Surrogate-model predictions

Crystal & Symmetry & Case & Functional & Migration barrier [eV] \\
\hline
zinc-blende BAs & #216 & diffusion of interstitial titanium, q = +4 & estimated DFT (r2SCAN) & 2.84 \\
hcp Ru & #194 & diffusion of ruthenium-site sulfur via ruthenium vacancies & ML-predicted DFT (r2SCAN) & 1.72 \\
rutile TiO$_2$ & #136 & diffusion of interstitial tungsten, q = +4 & ML-DFT (r2SCAN) & 1.63 \\
zinc-blende ZnSe & #216 & diffusion of interstitial gallium, q = +1 & ML-estimated DFT (r2SCAN) & 0.99 \\
monoclinic ZrO$_2$ & #14 & diffusion of oxygen-site arsenic via oxygen vacancies, q = +1 & surrogate hybrid DFT (HSE06) & 2.58 \\
zinc-blende ZnS & #216 & diffusion of interstitial cobalt, q = +1 & surrogate DFT (r2SCAN) & 0.61 \\
zinc-blende CdTe & #216 & diffusion of interstitial fluorine, q = -1 & surrogate hybrid DFT (HSE06) & 0.9 \\
wurtzite ZnO & #186 & diffusion of interstitial molybdenum, q = +2 & estimated DFT (r2SCAN) & 0.91 \\